compound	space group	functional	result
ISbO3	R-3, #148	ML-DFT-HSE06	optical dielectric constant 4.67
HfOSe	P4/nmm, #129	ML-DFT-r2SCAN	clamped-ion permittivity ε_∞ computed with the r2SCAN functional 9.1
ZrV4W2S6O10	P21/c, #14	ML-HSE06, on the structure from r2SCAN+U	optical dielectric constant 6.58
Ca7BeGe16O40	Cm, #8	ML-DFT-r2SCAN	optical dielectric constant 3.46